At the ML-r2SCAN with spin–orbit coupling level, Li2Ca2Be27SiTe2S26 (space group C2/c) shows a r2SCAN-calculated gap including spin-orbit effects of 1.69 eV.